Properties predicted by machine learning for known or invented materials.

[ML-r2SCAN with hybrid band edges] amorphous Si0.8Ta0.2O1.53N0.38 on GaN (remark: a learned potential made the glass; this method failed a lab check): electron barrier = 2.41 eV
[ML-r2SCAN with hybrid band edges] amorphous Ta0.9Si0.1O1.49N0.64/GaN interface (remark: a learned potential made the glass; this method failed a lab check): electron barrier = 0.72 eV
[ML-r2SCAN with hybrid band edges] amorphous Ti0.8Hf0.2O2 on 4H-SiC (remark: a learned potential made the glass; this method failed a lab check): electron barrier = -0.30 eV
[ML-r2SCAN with hybrid band edges] amorphous Al0.7Zr0.3O1.2N0.3/GaN interface (remark: a learned potential made the glass; this method failed a lab check): electron barrier = 1.70 eV
[ML-r2SCAN with hybrid band edges] amorphous Al0.7Sc0.3O1.29N0.14/SiGe3 interface (remark: a learned potential made the glass; this method failed a lab check): electron barrier = 2.36 eV
[ML-r2SCAN with hybrid band edges, after melting in r2SCAN] amorphous Y0.9Al0.1O1.5/3C-SiC interface (remark: this method failed a lab check): electron barrier = 2.78 eV
[ML-r2SCAN with hybrid band edges] amorphous Tm0.9Y0.1O1.5/4H-SiC interface (remark: a learned potential made the glass; this method failed a lab check; 4f levels left out): electron barrier = -0.06 eV
[ML-r2SCAN with hybrid band edges] amorphous Zn0.9Si0.1O1.1/Ge interface (remark: a learned potential made the glass; this method failed a lab check): electron barrier = 0.46 eV
[ML-r2SCAN with hybrid band edges] amorphous TaYO4/Si interface (remark: a learned potential made the glass; this method failed a lab check): electron barrier = 1.15 eV
[ML-r2SCAN with hybrid band edges] amorphous Hf0.8Sr0.2O1.31N0.33/Si3Ge interface (remark: a learned potential made the glass; this method failed a lab check): electron barrier = 1.63 eV
[ML-r2SCAN with hybrid band edges] amorphous Tm2O3/InAlAs2 interface (remark: a learned potential made the glass; this method failed a lab check; 4f levels left out): electron barrier = 1.63 eV
[ML-r2SCAN with hybrid band edges] amorphous Ca0.6Hf0.4O1.4/Ge interface (remark: a learned potential made the glass; this method failed a lab check): electron barrier = 2.65 eV
[ML-r2SCAN with hybrid band edges] amorphous La0.7Y0.3O1.29N0.14 on GaN (remark: a learned potential made the glass; this method failed a lab check): electron barrier = 1.20 eV
[ML-r2SCAN with hybrid band edges] amorphous Dy0.7Y0.3O1.5/4H-SiC interface (remark: a learned potential made the glass; this method failed a lab check; 4f levels left out): electron barrier = -0.22 eV
[ML-r2SCAN with hybrid band edges] amorphous La0.5Si0.5O1.27N0.32 on monolayer MoTe2 (remark: a learned potential made the glass; this method failed a lab check): electron barrier = 2.53 eV
[ML-r2SCAN with hybrid band edges] amorphous LuTaO4/Si interface (remark: a learned potential made the glass; this method failed a lab check): electron barrier = 1.17 eV
[ML-r2SCAN with hybrid band edges] amorphous Si0.7P0.3O1.84N0.2 on GaN (remark: a learned potential made the glass; this method failed a lab check): electron barrier = 4.05 eV
[ML-r2SCAN with hybrid band edges] amorphous Er2Si2O7/Ge interface (remark: a learned potential made the glass; this method failed a lab check; 4f levels left out): electron barrier = 3.46 eV
[ML-r2SCAN with hybrid band edges] amorphous TbTaO4/GaN interface (remark: a learned potential made the glass; this method failed a lab check; 4f levels left out): electron barrier = 1.60 eV
[ML-r2SCAN with hybrid band edges] amorphous Ga0.6La0.4O1.29N0.14/GaN interface (remark: a learned potential made the glass; this method failed a lab check): electron barrier = 1.12 eV
[ML-r2SCAN with hybrid band edges] amorphous LaYO3/monolayer MoS2 interface (remark: a learned potential made the glass; this method failed a lab check): electron barrier = 3.67 eV
[ML-r2SCAN with hybrid band edges] amorphous Pr0.7Mg0.3O1.35/Si interface (remark: a learned potential made the glass; this method failed a lab check; 4f levels left out): electron barrier = 1.72 eV
[ML-r2SCAN with hybrid band edges] amorphous La2Ti2O7 on Ge (remark: a learned potential made the glass; this method failed a lab check): electron barrier = 2.25 eV
[ML-r2SCAN with hybrid band edges] amorphous La0.8Sc0.2O1.09N0.27/GaAs interface (remark: a learned potential made the glass; this method failed a lab check): electron barrier = 1.33 eV